# Values estimated by a neural network for known or invented materials (not simulated directly)

Calculations on V3Rh on top of Si(001), with In segregated at the interface with ML-r²SCAN with HSE06 band edges (remark: this method failed a lab check) yield a Schottky barrier to the conduction band of 0.54 eV. Calculations on CuTe on top of AlP(110) with ML-r²SCAN with HSE06 band edges (remark: this method failed a lab check) yield a Schottky barrier to the conduction band of 0.93 eV. With ML-r²SCAN with HSE06 band edges, we obtain for NiZn on top of diamond(111) (remark: this method failed a lab check) a Schottky barrier to the conduction band of 4.27 eV. With ML-r²SCAN with HSE06 band edges, we obtain for PdAs2 on top of Si(110), with C segregated at the interface (remark: this method failed a lab check) a Schottky barrier to the conduction band of 0.62 eV. Calculations on ErPt3 on top of 4H-SiC(000-1) with ML-r²SCAN with HSE06 band edges (remark: this method failed a lab check; 4f levels left out) yield a Schottky barrier to the conduction band of 1.17 eV. With ML-r²SCAN with HSE06 band edges, we obtain for NbCrN on In2AsP(110) (remark: this method failed a lab check) a Schottky barrier to the conduction band of -0.15 eV. With ML-r²SCAN with HSE06 band edges, we obtain for YAg on top of GaN(10-10) (remark: this method failed a lab check) a Schottky barrier to the conduction band of 0.78 eV. Calculations on TiIr on top of InAlP2(110) with ML-r²SCAN with HSE06 band edges (remark: this method failed a lab check) yield a Schottky barrier to the conduction band of 0.94 eV.